Machine-learning estimates, not calculations

We ran ML-estimated HSE06 on a complex of substitutional P on the In site and Li on the In sublattice at nearest-neighbour separation in bixbyite In2O3 and found that its binding energy (positive if they attract) (Fermi level at the host's own trapped hole's level) is 0.64 eV. We ran ML-predicted HSE06 on B substituting for Si and one N atom in an interstitial position side by side in 4H-SiC and found that its complex binding energy, B_Si(0) + N_i(+2) → B_Si–N_i(+2) is 2.97 eV. When the first-neighbour pair formed by As on the O sublattice and a single Hf vacancy in monoclinic HfO2 is calculated with ML-HSE06, the neutral-state association energy is 7.01 eV. When one Sr atom in place of a host Ga atom with Zn at a site normally held by Ga as its nearest neighbour in wurtzite GaN is calculated with ML-predicted HSE06, the charge-neutral pair binding energy is 0.72 eV. We ran ML-predicted HSE06 on the In_Zn-F_i pair in wurtzite ZnO and found that its charge-conserving binding energy for In_Zn(+1) + F_i(-1) → In_Zn–F_i(0) is 0.72 eV. When K on Ga's site next to interstitial In in crystalline InGaZnO4, with Ga and Zn ordered in rows is calculated with ML-predicted HSE06, the binding energy associated with K_Ga(-1) + In_i(+3) → K_Ga–In_i(+2) is 2.24 eV. When the C_Al-Zr_Al pair in 2H-AlN is calculated with ML-HSE06, the binding energy associated with C_Al(-1) + Zr_Al(0) → C_Al–Zr_Al(-1) is 1.94 eV. When the Ba_Ga-C_O complex in beta-Ga2O3 (space group C2/m) is calculated with estimated HSE06, the complex binding energy, Ba_Ga(-1) + C_O(+2) → Ba_Ga–C_O(+1) is 1.72 eV.